tetragonal Mg2Ir3AuIn4 (P-4m2)
functional: ML-r2SCAN
permittivity at 633 nm (ε1): -6.0

rhombohedral MgMn7Co7Ni5P16 (R-3m)
functional: ML-r2SCAN
permittivity at 633 nm (ε1): 4.9

tetragonal Sc2Ir5InB2 (P4/mbm)
functional: ML-r2SCAN
permittivity at 633 nm (ε1): 11.1

rhombohedral SnScS3 (R3m)
functional: ML-r²SCAN+rVV10
permittivity at 633 nm (ε1): 8.7

Y2AgO2 (I4/mmm)
functional: ML-r2SCAN
permittivity at 633 nm (ε1): 1.3

Ca2PdAg3P4 (I41/a)
functional: ML-r2SCAN
permittivity at 633 nm (ε1): 5.5

orthorhombic BaY3 (Pmmm)
functional: ML-r2SCAN
permittivity at 633 nm (ε1): -2.6

monoclinic YbGa2Pt6 (C2/m)
functional: ML-r2SCAN
permittivity at 633 nm (ε1): -5.9

tetragonal SrSc2Ir2 (I4/mmm)
functional: ML-r2SCAN
permittivity at 633 nm (ε1): 3.0

monoclinic Sr3RuAg (P21/m)
functional: ML-r2SCAN
permittivity at 633 nm (ε1): -2.6

orthorhombic Sr3Au9Zn2 (Immm)
functional: ML-r2SCAN
permittivity at 633 nm (ε1): -9.8

tetragonal Y16Th8Te12Se9S3 (P-4m2)
functional: ML-r²SCAN+rVV10
permittivity at 633 nm (ε1): -1.8

orthorhombic Y3Cu2Sn7 (Cmmm)
functional: ML-r2SCAN
permittivity at 633 nm (ε1): -7.8

ZrScTaCo2 (I4/mmm)
functional: ML-r2SCAN
permittivity at 633 nm (ε1): 5.2

YRhSi3 (P2/m)
functional: ML-r2SCAN
permittivity at 633 nm (ε1): 4.1

tetragonal La3In6Ni4Pt2 (P4/nmm)
functional: ML-r2SCAN
permittivity at 633 nm (ε1): -4.3